Machine-learning estimates, not calculations

anatase TiO2, vacant O site next to one Cl atom in place of a host O atom
functional: ML-HSE06
remark: shallow levels aren't counted
E_C − ε(+6/+5): 3.12 eV

InGaZnO4 (P2/m), 1NN complex of W on the Zn sublattice with one Be atom in an interstitial position, an ordered alloy
functional: ML-predicted HSE06
remark: shallow levels aren't counted
charge transition level (+4/+3) below the conduction band minimum: 0.95 eV

zinc-blende ZnSe, Mo on Zn's site next to a vacancy of Zn
functional: ML-predicted HSE06
remark: shallow levels aren't counted
ε(+2/+1) measured down from the conduction band edge: 2.41 eV

HfO2 (Pca21), nearest-neighbour configuration of one Lu atom in place of a host Hf atom and a single Be interstitial
functional: ML-predicted HSE06
remark: shallow levels aren't counted
charge transition level (+2/+1) below the conduction band minimum: 5.79 eV

zinc-blende ZnTe, first-neighbour pair formed by the Ni interstitial and the V_Zn defect
functional: ML-HSE06
remark: shallow levels aren't counted
distance of the -1/-2 level below the conduction band: 0.93 eV

α-quartz SiO2, Li_Si substitutional defect and a single Sn atom replacing Si on neighbouring sites
functional: ML-HSE06
remark: shallow levels aren't counted
energy of the +1/0 transition below the conduction band bottom: 6.05 eV

corundum (Al2O3), niobium on the aluminum site next to a copper atom at an interstitial site
functional: surrogate HSE06
remark: shallow levels aren't counted
E_C − ε(0/-1): 1.15 eV

antiferrodistortive SrTiO3, one Re atom in place of a host Ti atom directly beside Mg substituting for Ti
functional: ML-estimated HSE06
remark: shallow levels aren't counted
CBM-referenced depth of ε(+3/+1): 2.81 eV

β-Ga2O3, interstitial Cl as a nearest neighbour of an extra N atom between lattice sites
functional: estimated HSE06
remark: shallow levels aren't counted
+2/+1 level below the conduction band minimum: 2.19 eV

zinc-blende BAs, Cl replacing an As atom paired with a Ti atom occupying a B site
functional: ML-estimated HSE06
remark: shallow levels aren't counted
distance of the 0/-1 level below the conduction band: 0.08 eV

HfZrO4 (Pc), 1NN complex of the F_i defect with Sr at a site normally held by Hf, an ordered alloy
functional: estimated HSE06
remark: shallow levels aren't counted
-1/-3 level below the conduction band minimum: 3.72 eV

SiGe, ordered as zinc blende (the real alloy is random), empty Si lattice site directly beside one C atom in place of a host Ge atom
functional: ML-estimated HSE06
remark: shallow levels aren't counted
0/-1 thermodynamic level below the CBM: 0.71 eV